These calculated values have been blurred a little, so none is exact

- 4H-SiC, interstitial H next to interstitial O: approximate HSE06 transition level for +1/-1 relative to the VBM 2.17 eV
- monoclinic HfO2, calcium at a hafnium site paired with substitutional fluorine on the oxygen sublattice: approximate HSE06 complex binding energy with E_F at the conduction band's bottom 0.98 eV
- β-Ga2O3, C_O-Zr_Ga pair: approximate HSE06 binding energy in the neutral charge state -0.14 eV